# A fitted model's guesses for materials that may not exist (not first-principles results)

Task: estimate the ML-r²SCAN result for Li2CoHgF8 (P4322).
Answer: estimated smallest direct gap 1.4 eV

Q: What does ML-HSE06 give for Re1 Se1 Te1 (F4̄3m)?
A: The estimated smallest direct gap is 0.9 eV.

Task: estimate the ML-r²SCAN+rVV10 result for As2 Si1 Te1 (P2₁/c).
Answer: estimated smallest direct gap 1.0 eV

Q: What does ML-r²SCAN give for LiBeGaN2 (P63/mmc)?
A: The estimated smallest direct gap is 2.7 eV.

Task: estimate the ML-HSE06 result for Ba11 Sb4 Te5 (Cc).
Answer: estimated smallest direct gap 1.7 eV

Q: What does ML-HSE06 give for Ca1 F2 O6 Se2 (P3̄)?
A: The estimated smallest direct gap is 6.3 eV.

Q: What does ML-HSE06 give for F6 Na2 Np1 (P321)?
A: The estimated smallest direct gap is 4.2 eV.

Task: estimate the ML-r²SCAN+rVV10 result for AgZnLaTe3 (Cc).
Answer: estimated smallest direct gap 1.4 eV